# Machine-learning estimates

[ML-r²SCAN] cubic NpC2 [Fm-3m]: ħω_p = 3.3 eV
[ML-r²SCAN] monoclinic SnCo4Zr3 [Pm]: ħω_p = 1.7 eV
[ML-r²SCAN] tetragonal YAsP [P4/nmm]: ħω_p = 5.6 eV
[ML-r²SCAN] TaAlV6CoCu5 [P-3]: ħω_p = 2.2 eV
[ML-r²SCAN] HfTiSnC [P63mc]: ħω_p = 4.8 eV
[ML-r²SCAN] cubic InZnYCa [F-43m]: ħω_p = 3.7 eV
[ML-r²SCAN] tetragonal Al3AuCo2 [P4/mmm]: ħω_p = 5.1 eV
[ML-r²SCAN] tetragonal RuNbZr2 [P4/mmm]: ħω_p = 5.5 eV
[ML-r²SCAN] orthorhombic Y3Zr3SiGeIr [Cmmm]: ħω_p = 2.5 eV
[ML-r²SCAN] hexagonal Ga3IrRh2Nb3 [P-62m]: ħω_p = 2.6 eV
[ML-r²SCAN] LaMoCu4 [F-43m]: ħω_p = 3.3 eV
[ML-r²SCAN] orthorhombic Au4Dy3Ge4 [Immm]: ħω_p = 3.0 eV
[ML-r²SCAN] orthorhombic ZnY4S2 [Cmcm]: ħω_p = 2.4 eV
[ML-r²SCAN] monoclinic AuCuFeCa3 [Pm]: ħω_p = 2.5 eV
[ML-r²SCAN] tetragonal Pd3Mn5 [I4/mmm]: ħω_p = 3.1 eV
[ML-r²SCAN] tetragonal Cu2FeMg [I-4m2]: ħω_p = 6.1 eV
[ML-r²SCAN] tetragonal In5AuTm [P4/mmm]: ħω_p = 5.7 eV
[ML-r²SCAN] tetragonal ReMo4Ta3 [P4/mmm]: ħω_p = 6.4 eV
[ML-r²SCAN] trigonal Ga2Cr2MgSr [P-3m1]: ħω_p = 2.9 eV
[ML-r²SCAN] monoclinic Al9Ni3Ca2 [C2/c]: ħω_p = 3.0 eV
[ML-r²SCAN] BaAu3Si2 [Pnma]: ħω_p = 3.0 eV
[ML-r²SCAN] orthorhombic Pd6SrSi4 [Cmm2]: ħω_p = 3.0 eV
[ML-r²SCAN] LiBeB14 [Imma]: ħω_p = 2.4 eV
[ML-r²SCAN] VRh2Cr2C [I4/mmm]: ħω_p = 3.2 eV